Machine-learning estimates, not calculations

Crystal; Space group; System; Method; Remark; Result
wurtzite GaN; P63mc; Se on N's site next to interstitial Ga; surrogate DFT-HSE06; shallow levels aren't counted; transition level above valence band (+4/+2) 1.5 eV
c-silicon; -; manganese at an interstitial site paired with nickel at an interstitial site; ML-estimated DFT-HSE06; shallow levels aren't counted; transition level above valence band (+2/+1) 0.3 eV
monoclinic zirconia; -; gallium on the zirconium site paired with interstitial oxygen; ML-predicted DFT-HSE06; shallow levels aren't counted; transition level above valence band (+2/+1) 0.54 eV
bromellite (beryllium oxide); -; niobium on the beryllium site paired with an oxygen vacancy defect; surrogate DFT-HSE06; shallow levels aren't counted; transition level above valence band (+5/+4) 1.3 eV
4H-silicon carbide; -; phosphorus on the carbon site paired with lithium at an interstitial site; ML-estimated DFT-HSE06; shallow levels aren't counted; transition level above valence band (+2/0) 2.51 eV
wurtzite aluminum nitride; -; iron at an interstitial site paired with nickel at an interstitial site; ML-estimated DFT-HSE06; shallow levels aren't counted; transition level above valence band (+3/+2) 0.44 eV
HfZrO4; Pc; La on Hf's site next to interstitial O, an ordered alloy; ML-predicted DFT-HSE06; shallow levels aren't counted; transition level above valence band (+1/-1) 1.19 eV
h-boron nitride; -; carbon on the nitrogen site paired with calcium on the boron site; ML-estimated DFT-HSE06; shallow levels aren't counted; transition level above valence band (-1/-2) 4.21 eV
cuprite (cuprous oxide); -; aluminum on the copper site paired with hydrogen at an interstitial site; ML-DFT-HSE06; shallow levels aren't counted; transition level above valence band (+2/+1) 0.08 eV
tetragonal strontium titanate; No. 140; scandium on the titanium site paired with silicon on the oxygen site; ML-estimated DFT-HSE06; shallow levels aren't counted; transition level above valence band (-1/-2) 2.78 eV
monoclinic hafnium oxide; -; copper on the hafnium site paired with nitrogen on the oxygen site; ML-estimated DFT-HSE06; shallow levels aren't counted; transition level above valence band (+1/0) 2.22 eV
β-silicon nitride; -; phosphorus on the nitrogen site paired with phosphorus on the silicon site; surrogate DFT-HSE06; shallow levels aren't counted; transition level above valence band (-1/-3) 4.96 eV